Approximate values: calculated results with some random noise added.

Evaluating the VBO (MgS0.875Se0.125 relative to MgS) for the interface of MgSe0.125S0.875 with magnesium sulfide, (001) orientation, at the in-plane lattice constant of ZnSe with approximate HSE06+SOC gives about 0.22 eV.
The approximate DFT (r2SCAN) value of the binding energy of the complex ((N_O-Si_Hf)′ formed from N_O′ + Si_Hf×, positive means attraction) for Si_Hf-N_O in ferroelectric orthorhombic hafnia is 0.04 eV.
Approximate hybrid DFT (HSE06) predicts the substitutional impurity energy on the gallium site in the bulk region of GaAs, referenced to the principal interface site for Ge in place of Al or Ga at the interface of AlAs on GaAs(001) (1.56×10¹⁴ per cm²) to be about 0.03 eV.
When migration of the Zn_Ir–V_Ir pair in iridium is treated with approximate DFT (r2SCAN), the solute–vacancy binding energy E_b (E_b > 0 for attraction) is -0.06 eV.
